Estimates, from a fitted model

Columns: ML-estimated band gap [eV]; ML-estimated room-temperature thermal conductivity [W/(m K)]
RbPdCO<sub>3</sub>F is 2.63 2.1
Lu<sub>0.51</sub>Dy<sub>0.49</sub>VO<sub>4</sub> is 3.63 6.6
Cd<sub>7</sub>HgS<sub>8</sub> is 1.99 3.0
Ga2CuOs3Se10 is 0.71 2.5
LiBa<sub>2</sub>AlO<sub>4</sub> (Pmn2<sub>1</sub>, No. 31) is 5.68 2.0
Ba<sub>2</sub>Ge<sub>0.25</sub>Si<sub>0.75</sub>Se<sub>4</sub> is 2.55 0.71
MnGa<sub>1.94</sub>C<sub>0.06</sub>Cl<sub>8</sub> is 4.83 1.1
Rb4TlAsCl12 is 2.70 0.53
SrHf<sub>0.4</sub>Ti<sub>0.6</sub>O<sub>3</sub> is 3.37 4.9
Cs<sub>2</sub>Rb<sub>4</sub>Hg<sub>6</sub>Se<sub>9</sub> is 2.05 0.32
Hf0.83GeTe0.8S3.2 is 1.52 1.3
GeTaN<sub>3</sub> (C2/c, No. 15) is 2.43 12
Rb0.9Cs0.1Nb3Te2O12 is 3.49 1.3
ScNO4 is 4.43 4.6
BaAlH<sub>5</sub> is 3.65 3.1
Cu1.88Ag0.12CdSnTe4 is 0.73 2.0
Ce(GaO<sub>2</sub>)<sub>3</sub> is 3.22 3.7
RbPrGe3S8 (R-3) is 2.74 0.79
PrMgPO is 2.17 4.1
Cd0.99Sn0.01Se is 1.78 5.7
HoCo0.88Cr0.12O3 is 1.41 2.8
Zn0.75Co0.25O is 3.12 9
Y<sub>0.12</sub>Sm<sub>1.88</sub>SeO<sub>2</sub> is 3.34 4.8
samarium pyrogermanate is 5.02 2.6
Ba<sub>3</sub>As<sub>2</sub>S<sub>8</sub> (R-3c, No. 167) is 2.45 1.1
Pr<sub>0.8</sub>Al<sub>0.2</sub>PS<sub>4</sub> is 3.07 1.3
PrTaGeO<sub>6</sub> is 4.20 2.8
Eu<sub>2</sub>ZnSi<sub>2</sub>S<sub>6</sub>O is 2.60 1.4
La<sub>0.95</sub>Lu<sub>0.05</sub>PO<sub>4</sub> is 7.99 4.1
KTbTe<sub>2</sub>O<sub>6</sub> is 3.63 1.3
CaMnAg3N3 (R-3) is 0.81 2.1
S<sub>0.6</sub>Se<sub>0.4</sub> is 2.24 1.8